Calculated results with some random noise added

Compound, Space group, System, Theory, Remark, Result
monoclinic HfO2, -, Sr_Hf-Y_Hf pair, approximate HSE06, the host may rearrange around Sr_Hf–Y_Hf(0); the host may rearrange around Sr_Hf(+1), pair binding energy at total charge 0 0.28 eV
zinc-blende GaAs, F-43m, complex of C replacing an As atom and substitutional C on the As sublattice, approximate HSE06, -, binding energy (positive if they attract) (C_As(-1) + C_As(-1) → C_As–C_As(-2)) -0.48 eV